Machine-learning estimates for known or invented materials (not simulated directly):

[ML-DFT (r2SCAN)] Sc2Pt2Ga3Al in Cm: modulus of rigidity = 62 GPa
[ML-DFT (r2SCAN)] CsFe(CN)3 in No. 225: modulus of rigidity = 26.3 GPa
[ML-DFT (r2SCAN)] Na6Ge2S7 in C2/c: modulus of rigidity = 12.7 GPa
[ML-DFT (r2SCAN)] lanthanum osmium carbide LaOsC in No. 131: modulus of rigidity = 51 GPa
[ML-DFT (r2SCAN)] Ti2Al3 in P4/m: modulus of rigidity = 84 GPa
[ML-DFT (r2SCAN)] Ru2AlSi in C2/m: modulus of rigidity = 126 GPa
[ML-r²SCAN+rVV10] Cs3SnPbI7Cl2 in No. 186: modulus of rigidity = 5.8 GPa
[ML-r²SCAN+rVV10] LiAu2OsH7 in P63/mmc: modulus of rigidity = 19.4 GPa
[ML-DFT (r2SCAN)] CaPdSeO6 in No. 163: modulus of rigidity = 62 GPa
[ML-DFT (r2SCAN)] Ti-Cu-Ni-Mo compound Ti5CuNi2Mo in No. 6: modulus of rigidity = 51 GPa
[ML-DFT (r2SCAN)] lutetium manganese germanide LuMnGe2 in No. 55: modulus of rigidity = 67 GPa
[ML-r²SCAN+rVV10] neodymium antimonide Nd2Sb in No. 139: modulus of rigidity = 33.2 GPa
[ML-DFT (r2SCAN)] scandium nitride Sc2N in No. 166: modulus of rigidity = 57 GPa
[ML-DFT (r2SCAN)] zinc rhodium palladium antimonide Zn3Rh2PdSb3 in No. 189: modulus of rigidity = 36.5 GPa
[ML-DFT (r2SCAN)] Sc12Si9Ge2 in No. 220: modulus of rigidity = 59 GPa
[ML-r²SCAN+rVV10] Sr3ScP3 in P21/c: modulus of rigidity = 22.4 GPa
[ML-DFT (r2SCAN)] titanium potassium phosphide Ti3KP2 in No. 62: modulus of rigidity = 39.2 GPa
[ML-DFT (r2SCAN)] gadolinium tungsten oxide Gd2W2O9 in No. 60: modulus of rigidity = 57 GPa
[ML-DFT (r2SCAN)] barium neptunium vanadium nitride Ba9Np2V3N15 in No. 2: modulus of rigidity = 34.4 GPa
[ML-DFT (r2SCAN)] Tb-Zn-Ga compound Tb3Zn3Ga8 in No. 71: modulus of rigidity = 46.9 GPa
[ML-r²SCAN+rVV10] manganese copper antimonide MnCuSb in No. 216: modulus of rigidity = 40.0 GPa
[ML-DFT (r2SCAN)] scandium bismuth selenide Sc3BiSe3 in No. 5: modulus of rigidity = 36.6 GPa
[ML-DFT (r2SCAN)] palladium gallium iodide Pd5GaI2 in No. 139: modulus of rigidity = 17.7 GPa
[ML-DFT (r2SCAN)] lead ruthenium oxide Pb3Ru3O10 in No. 119: modulus of rigidity = 81 GPa